Neural-network predictions for real and hypothetical materials (not first-principles results):

rhombohedral PdTe6 (3-1-21) (R-3) was studied in ML-r²SCAN+rVV10, where its workfunction equals 4.77 eV.